Estimates for ideal, clean interfaces

formula & method & remark & work of separation [J/m²] \\
\hline
hcp Os (0001) grown on trigonal BaZnO2 (0001) & ML-predicted r²SCAN+rVV10 & this method failed a lab check: work of separation & 1.18 \\
tetragonal Hf3Ge (100) grown on tetragonal SnO (001) & ML-predicted r²SCAN+rVV10 & this method failed a lab check: work of separation & 1.29 \\
Pnma YAlO3(001) on Fm-3m ZrO2(110) & ML-predicted r²SCAN+rVV10 & - & 2.19 \\
antiperovskite Sr3BiN (110) grown on tetragonal KAlF4 (001) & ML-predicted r²SCAN+rVV10 & - & 0.52 \\
413 MAX phase AlTi4N3 (0001) grown on C15 ZrW2 (111) & ML-predicted r²SCAN+rVV10 & - & 5.3 \\
Au (001) in contact with Pd2Si (10−11) (Fe2P structure) & ML-predicted r²SCAN+rVV10 & this method has passed no lab check, and failed one on pairs that react & 2.49 \\
orthorhombic Cu2GeTe3 (010) grown on fcc Rh (111) & ML-predicted r²SCAN+rVV10 & - & 2.04 \\
P42/mnm Ti2N(210) on P63/mmc Ti2AlC(0001) & ML-predicted r²SCAN+rVV10 & - & 4.4 \\
Pm-3m YAg(110) on Pm-3m NiAl(110) & ML-predicted r²SCAN+rVV10 & - & 2.6 \\
monoclinic Sr2B2O5 (001) grown on orthorhombic LiC (101) & ML-predicted r²SCAN+rVV10 & - & 0.89 \\
Pb (111) in contact with HfSi2 (101) (C49 structure) & ML-predicted r²SCAN+rVV10 & this method has passed no lab check, and failed one on pairs that react & 1.32 \\
cubic YPt3 (110) grown on tetragonal Ti5Se4 (100) & ML-predicted r²SCAN+rVV10 & - & 2.54 \\
Fm-3m TiC(100) on Fm-3m LiF(100) & ML-predicted r²SCAN+rVV10 & this method failed a lab check: work of separation & 0.38 \\
P2/c YTaO4(001) on Pnna BiTaO4(010) & ML-predicted r²SCAN+rVV10 & - & 0.53 \\
P63/mmc InSe(0001) on I4/mmm Rb2HgO2(001) & ML-predicted r²SCAN+rVV10 & - & 0.18 \\
Cmc21 MoP2(010) on C2/m HgCdO2(100) & ML-predicted r²SCAN+rVV10 & this method failed a lab check: work of separation & 1.55 \\
C15 YRh2 (110) grown on spinel MgSc2S4 (110) & ML-predicted r²SCAN+rVV10 & this method failed a lab check: work of separation & 2.2 \\
P6/mmm YSi2(11-20) on I-42d CuInSe2(101) & ML-predicted r²SCAN+rVV10 & this method failed a lab check: work of separation & 0.84 \\
body-centered tetragonal In (001) grown on hexagonal Nb3S4 (11-20) & ML-predicted r²SCAN+rVV10 & - & 0.93 \\
CsCl-type PrHg (110) grown on cubic GaP (110) & ML-predicted r²SCAN+rVV10 & this method failed a lab check: work of separation & 1.87 \\
bcc Ta (110) grown on D03 LaMg3 (111) & ML-predicted r²SCAN+rVV10 & - & 2.52 \\
cubic BaSnO3 (100) grown on cubic Li2S (110) & ML-predicted r²SCAN+rVV10 & - & 1.18 \\
Im-3m Mo(110) on Pm-3m Cu3Au(111) & ML-predicted r²SCAN+rVV10 & - & 3.79 \\
monoclinic CoGe (001) grown on cubic Cu3Au (100) & ML-predicted r²SCAN+rVV10 & - & 3.47 \\
orthorhombic Ag3Sn (001) grown on cubic MgPd (111) & ML-predicted r²SCAN+rVV10 & - & 2.39 \\
monoclinic XeF4 (10-2) grown on orthorhombic HfGeTe4 (010) & ML-predicted r²SCAN+rVV10 & - & 0.32 \\
Pm-3m CsCl(110) on I4/mmm Na2HgO2(110) & ML-predicted r²SCAN+rVV10 & - & 0.31 \\
CsCl-type ThTe (110) grown on tetragonal Mn3Ga (001) & ML-predicted r²SCAN+rVV10 & - & 2.36 \\
tetragonal ZrH2 (101) grown on orthorhombic Cr3C2 (101) & ML-predicted r²SCAN+rVV10 & - & 3.16 \\
hexagonal Nb2AlC (0001) grown on tetragonal CuBSe2 (103) & ML-predicted r²SCAN+rVV10 & this method failed a lab check: work of separation & 3.04 \\
Im-3m V(110) on P42/mnm CoGa3(001) & ML-predicted r²SCAN+rVV10 & - & 3.99 \\
orthorhombic Gd3NbO7 (010) grown on orthorhombic MgGeN2 (010) & ML-predicted r²SCAN+rVV10 & - & 1.2 \\